Surrogate-model predictions

film of K₃OI (100) on TcP₃ (100)
functional: surrogate r2SCAN+rVV10
work of separation per unit area: 0.8 J m-2